ML estimates for materials that may not exist (not first-principles results).

When orthorhombic MgSc5Ga2Au4 intermetallic in Immm is calculated with ML-r²SCAN, the E_f is -0.74 eV/atom.
We ran ML-r²SCAN on amorphous tantalum aluminum titanium oxide (Al/(Ta+Al+Ti) = 0.25, Ti/(Ta+Al+Ti) = 0.14) (remark: a learned potential made the glass) and found that its static relative permittivity ε_r is 15.9.
We ran ML-r²SCAN+rVV10 on orthorhombic Ca2BeSeO4F4 in Amm2 and found that its estimated electronic band gap is 5.17 eV.
We ran ML-DD-RSH-CAM on the V_Sb defect in trigonal NbBaSbO6 in P-31c (remark: further charges may be stable) and found that its (0/−1) thermodynamic transition level above the valence band edge is 3.54 eV.
When Se vacancy diffusion in cubic zinc selenide (ZnSe) in F-43m (ion charge: -2, path: the easiest) is calculated with ML-HSE06 on a learned potential's paths, the migration barrier is 1.64 eV.
We ran ML-HSE06 on cubic zirconium indium boride (Zr3InB) in Pm-3m and found that its estimated electronic band gap is 0.00 eV.
When Pd3B on ZnO(000-1) is calculated with ML-r²SCAN, the γ_int is 1.19 J m-2.
When a-InCaYON (34.9 at.% In, 7.8 at.% Ca, 3.2 at.% Y, 32.5 at.% O and 21.6 at.% N) is calculated with ML-r²SCAN+rVV10 (remark: a learned potential made the glass), the ρ is 6.05 g/cc.
We ran ML-r²SCAN+rVV10 on tetragonal NiPt9Zn2 intermetallic in P4/mmm and found that its modulus of rigidity is 85 GPa.
When Au3Cu on a Si(110) substrate, with In segregated at the interface is calculated with ML-r²SCAN with HSE06 band edges (remark: this method failed a lab check), the Schottky barrier height for electrons is 0.69 eV.
We ran ML-r²SCAN+rVV10 on tetragonal Sn2CaRb4K8Te9 in P-4m2 and found that its hole effective mass m_p* is 4.2 m₀.
When a-S-Se-Ge (17 at.% Se and 15 at.% Ge, balance S) is calculated with an ML model of a learned potential, the ρ is 2.56 g/cc.